Rough figures, taken from calculations and perturbed at random

| crystal | symmetry | system | theory | remark | result |
|---|---|---|---|---|---|
| tantalum (Ta) | Im-3m | migration of the B interstitial, bcc | approximate DFT-r2SCAN | - | barrier to long-range migration in three dimensions 0.9 eV |
| baddeleyite-type hafnium oxide | - | pair made of a Nb-on-Hf substitution and a Ba-on-Hf substitution | approximate DFT-HSE06 | the host may rearrange around Ba_Hf–Nb_Hf(+1); the host may rearrange around Ba_Hf(0) | binding energy (> 0 is attractive) for Ba_Hf^0 + Nb_Hf^+1 -> (Ba_Hf–Nb_Hf)^+1 0.56 eV |
| cadmium telluride (CdTe) | F-43m | migration of the Sb interstitial, zinc-blende, q = +3 | approximate DFT-r2SCAN | - | barrier to long-range migration in three dimensions 0.53 eV |
| β-gallium oxide | C2/m | pair made of a Sn-on-Ga substitution and a F-on-O substitution | approximate DFT-HSE06 | - | (0/+2) transition level above the valence band 3.37 eV |
| 2H-molybdenum disulfide | - | pair made of a W-on-Mo substitution and a F-on-S substitution | approximate DFT-HSE06 | - | (0/+1) donor level above the valence band 0.18 eV |
| bixbyite In2O3 | Ia-3 | Ge on In's site next to N on O's site | approximate DFT-HSE06 | - | (0/+3) transition level above the valence band 1.65 eV |
| β-silicon carbide | - | silicon–carbon divacancy | approximate DFT-HSE06 | v_Si can rearrange into a lower defect | binding energy (> 0 is attractive) for V_C^+1 + V_Si^-1 -> (V_C–V_Si)^0 4.1 eV |
| carbon (C) | Fd-3m | migration of the As interstitial, diamond-cubic, q = -1 | approximate DFT-HSE06 | The program warned of excitonic_instability at the lowest form or on the highest hop, so an electronic state may not be the lowest; At the highest saddle the closed shell isn't the lowest electronic state; If the spin changes on the way, to 2 unpaired electrons, the barrier in r2SCAN could be as low as 7.31 eV; If the spin changes on the way, to 2 unpaired electrons, the barrier in HSE06 could be as low as 7.57 eV | barrier to long-range migration in three dimensions 8.39 eV |
| HZO (HfZrO4) | Pc | pair made of a Ti-on-Hf substitution and a Ga-on-Hf substitution, ordered alloy | approximate DFT-HSE06 | - | (−2/−1) double acceptor level above the valence band 4.06 eV |
| zinc-blende ZnTe | - | pair made of a vacancy on the Te sublattice and an Al-on-Zn substitution | approximate DFT-HSE06 | the host may rearrange around Al_Zn–v_Te(0); Al_Zn–v_Te can rearrange into a lower defect; v_Te can rearrange into a lower defect | binding energy (> 0 is attractive) for neutral defects 0.62 eV |
| rhombohedral perovskite lanthanum aluminate | - | pair made of a N-on-O substitution and a Hf-on-Al substitution | approximate DFT-HSE06 | Hf_Al–N_O(+4) has rearranged away from the named sites; Hf_Al–N_O(+4) may not be converged | (+2/+4) transition level below the conduction band 4.16 eV |
| h-boron nitride | - | pair made of a Mg-on-B substitution and an Al-on-B substitution | approximate DFT-HSE06 | Al_B–Mg_B(-1) is lower with its parts further apart; some electrons of Al_B(-2) may be the host's own | binding energy (> 0 is attractive) for EF at the CBM -0.16 eV |
| monoclinic ZrO2 | P21/c | Cl on O's site next to Nb on Zr's site | approximate DFT-HSE06 | - | (+1/+2) double donor level above the valence band 3.94 eV |
| cubic Sc2O3 | Ia-3 | Mg on Sc's site next to Mg on Sc's site | approximate DFT-HSE06 | - | binding energy (> 0 is attractive) for EF at the CBM -0.87 eV |
| diamond cubic silicon | Fd-3m | pair made of an O interstitial defect and substitutional As | approximate DFT-HSE06 | - | binding energy (> 0 is attractive) for EF at the VBM -0.04 eV |
| CoSi2 | Fm-3m | Mn migration by the vacancy mechanism, fluorite-type, on Co's site, paired with a vacancy of Co | approximate DFT-r2SCAN | The search reached its limit of time before it had tried every likely hop, so a lower path is likelier than usual | barrier to migration along, but not necessarily only along, [0 1 1] 3.13 eV |
| beta-Si3N4 | P63/m | Mg on Si's site next to interstitial O | approximate DFT-HSE06 | Mg_Si–O_i(0) can rearrange into a lower defect; Mg_Si–O_i can rearrange into a lower defect | binding energy (> 0 is attractive) for Mg_Si^0 + O_i^0 -> (Mg_Si–O_i)^0 1.23 eV |
| zinc-blende ZnSe | - | zinc divacancy | approximate DFT-HSE06 | v_Zn–v_Zn(0) can rearrange into a lower defect; the host may rearrange around v_Zn–v_Zn(0); v_Zn–v_Zn can rearrange into a lower defect | (−2/0) transition level above the valence band 0.78 eV |
| sapphire (alumina) | - | pair made of a native O interstitial and a H interstitial defect | approximate DFT-HSE06 | - | binding energy (> 0 is attractive) for H_i^+1 + O_i^0 -> (H_i–O_i)^+1 -0.24 eV |
| CuAu-I ordered As2GaIn | P-4m2 | pair made of a Te-on-As substitution and a Sn-on-In substitution, ordered alloy | approximate DFT-HSE06 | - | binding energy (> 0 is attractive) for neutral defects -0.43 eV |
| 2H-tungsten disulfide | - | pair made of a vacancy on the W sublattice and an O-on-S substitution | approximate DFT-HSE06 | - | binding energy (> 0 is attractive) for EF at the VBM 0.34 eV |
| MgO | Fm-3m | Mg vacancy | approximate DFT-HSE06 | - | (−1/0) acceptor level below the conduction band 5.69 eV |
| zinc-blende GaP | F-43m | Te on P's site next to a vacancy of Ga | approximate DFT-HSE06 | v_Ga can rearrange into a lower defect | binding energy (> 0 is attractive) for Te_P^+1 + V_Ga^0 -> (Te_P–V_Ga)^+1 0.95 eV |
| hexagonal germanium dioxide | - | pair made of a vacancy on the O sublattice and a Si-on-Ge substitution | approximate DFT-HSE06 | - | binding energy (> 0 is attractive) for neutral defects -1.37 eV |